Estimated by a model fitted to DFT

Compound	System	Method	Binding energy of the +4 complex [eV]
m-HfO2	nearest-neighbor pair of Se at an O site and substitutional Fe on the Hf sublattice	estimated HSE06	2.09